Estimated by a model fitted to DFT

ML-HSE06 predicts that a single Fe interstitial immediately neighbouring a single Sr atom replacing Hf in monoclinic HfO2 has a pair binding energy at total charge -2 of 0.35 eV.